formula & space group & system & theory & remark & donor level (+1/0) above Ev [eV] \\
\hline
Ag2SrSiSe2S2 & C2 & Br atom occupying a S lattice site & ML-HSE06 hybrid DFT & further charges may be stable & 1.10 \\
SnBa2 & Pnma & Y atom occupying a Ba lattice site & ML-r2SCAN with HSE06 band edges & further charges may be stable & 0.31 \\
Rb3Sb & P6_3/mmc & Ge atom occupying a Sb lattice site & ML-HSE06 hybrid DFT & further charges may be stable & 0.33 \\
Ga2GeO5 & Cmcm & N atom occupying an O lattice site & ML-HSE06 hybrid DFT & further charges may be stable & 1.16 \\